| crystal | space group | functional | result |
|---|---|---|---|
| tetragonal K6Li6S14Zr3(210) surface | P4/m, no. 83 | ML-r2SCAN+rVV10 | surface energy 0.5 J m⁻² |
| Y2C3Sb | R-3m | ML-LDA | incompressibility 115 GPa |